Properties predicted by machine learning for possibly hypothetical materials (not first-principles results).

Crystal & Symmetry & Functional & Remark & Result \\
\hline
amorphous Si14Te65S21 & - & ML-r2SCAN+rVV10 & a learned potential made the glass & elastic modulus 17.3 GPa \\
LaS/AlGaN₂(000-1) Schottky junction & - & ML-r2SCAN with HSE06 band edges & this method failed a lab check & n-type Schottky barrier 2.25 eV \\
KHoO2 & P63/mmc & ML-HSE06 & 4f levels left out & predicted energy gap 5.53 eV \\
CaS(100) (Fm-3m)/BSb(110) (F-43m) interface & - & ML-r2SCAN+rVV10 with HSE06 band edges & - & valence-band offset (CaS minus BSb) -1.42 eV \\